Rough figures, taken from calculations and perturbed at random.

This section concerns the fluorine interstitial at the interface between Al0.25Ga0.75N and the GaN(0001) substrate (sheet concentration of 2.85×10¹⁴ atoms/cm²), whose segregation energy from bulk Al0.25Ga0.75N in approximate hybrid DFT (HSE06) is 0.0 eV.
Here the segregation energy from bulk InP for C substituting for As or P at the In0.5Ga0.5As/InP(001) interface (sheet concentration of 1.43×10¹⁴ atoms/cm²) is given by approximate DFT (r2SCAN) as -0.18 eV.
Applied to the O interstitial at the interface between Si0.5Ge0.5 and the Si(110) substrate (sheet concentration of 1.19×10¹⁴ atoms/cm²) (remark: the alloy is an ordered stand-in), approximate hybrid DFT (HSE06) gives the segregation energy from bulk Si0.5Ge0.5 as 0.06 eV.
In approximate DFT (r2SCAN), the segregation energy from bulk Si0.5Ge0.5 associated with N in place of Ge or Si at the interface of Si0.5Ge0.5 on Si(110) (1.19×10¹⁴ per cm²) (remark: another sort of site lies lower; the alloy is an ordered stand-in) is about -0.01 eV.
Our approximate DFT (r2SCAN) estimate of the segregation energy from bulk In0.25Ga0.75N for substitutional As on the N site at the In0.25Ga0.75N/GaN(0001) interface (sheet concentration of 2.85×10¹⁴ atoms/cm²) is -0.16 eV.
We report the approximate DFT (r2SCAN) segregation energy from bulk Ge for Be in place of Ge at the interface of GaAs on Ge(110) (1.46×10¹⁴ per cm²) as about -0.08 eV.
We report the approximate hybrid DFT (HSE06) segregation energy from bulk AlN for the fluorine interstitial at the interface between AlN and the GaN(0001) substrate (sheet concentration of 2.85×10¹⁴ atoms/cm²) as 0.3 eV.
The approximate hybrid DFT (HSE06) result for the segregation energy from bulk In0.5Al0.5As of Sb substituting for As or P at the In0.5Al0.5As/InP(001) interface (sheet concentration of 1.43×10¹⁴ atoms/cm²) is -0.1 eV.
The entry for B in place of Ge or Si at the interface of Si on Si0.75Ge0.25(001) (1.66×10¹⁴ per cm²) (remark: the alloy is an ordered stand-in) records the approximate hybrid DFT (HSE06) segregation energy from bulk Si0.75Ge0.25 as about -0.07 eV.
With exchange and correlation described by approximate DFT (r2SCAN), the segregation energy from bulk InP for Sc substituting for Al or In at the In0.5Al0.5As/InP(001) interface (sheet concentration of 0.72×10¹⁴ atoms/cm²) is 0.0 eV.
The short answer is that the approximate hybrid DFT (HSE06) segregation energy from bulk Al0.25Ga0.75As for Be substituting for Al or Ga at the Al0.25Ga0.75As/GaAs(001) interface (sheet concentration of 1.56×10¹⁴ atoms/cm²) is about 0.00 eV.
For Mg substituting for Al or Ga at the AlAs/GaAs(001) interface (sheet concentration of 1.56×10¹⁴ atoms/cm²), the approximate DFT (r2SCAN) segregation energy from bulk GaAs is about 0.00 eV.
Evaluating the segregation energy from bulk Al0.25Ga0.75As for H as an interstitial at the interface of Al0.25Ga0.75As on GaAs(001) (1.56×10¹⁴ per cm²) with approximate hybrid DFT (HSE06) gives about 0.0 eV.
For In substituting for Al or Ga at the AlN/GaN(0001) interface (sheet concentration of 2.85×10¹⁴ atoms/cm²), approximate hybrid DFT (HSE06) gives the segregation energy from bulk AlN as about -0.06 eV.
